The following values are all machine-learning estimates of the named functional's results, rather than calculations or measurements. Some random noise has been added.

For the binding energy (neutral pair relative to its separate neutral parts, positive if bound) of one Bi atom in place of a host O atom in the first coordination shell of Bi substituting for O in HfO2 (P21/c), ML-predicted HSE06 yields 1.66 eV.
[ML-predicted r2SCAN+rVV10] The interfacial work of separation (both surfaces relaxed, impurity retained by the one that binds it more strongly) for a layer of Co(0001) on a substrate of La2SiO5(100) (X1 oxyorthosilicate structure) with 0.10 ML of Ti sandwiched between them (remark: this method failed a lab check: a work of adhesion's change between two substrates) is 1.65 J/m².
For a system consisting of a vacancy whose nearest neighbours include two Be and two Mg in Ge, the ML-predicted HSE06 total complex binding energy (summed formation energies of the neutral constituents minus that of the neutral cluster) is 3.07 eV.
Method: ML-predicted HSE06; property: complex binding energy (sum of the two neutral formation energies minus that of the neutral pair); structure: interstitial H and a single Pd interstitial on neighbouring sites in Al2O3 (C2/m); value: about 1.2 eV.
